ML-r²SCAN+rVV10 gives CaNbS5 (space group #11) an average phonon wavenumber of 231 cm-1.